A fitted model's guesses.

an ML model of a dielectric-dependent hybrid+SOC predicts that KTaO3/Ba0.5Sr0.5Hf0.25Ti0.75O3 on KTaO3(001) (remark: this method failed a lab check) has a conduction band step from KTaO3 to Ba0.5Sr0.5Hf0.25Ti0.75O3 of -0.03 eV.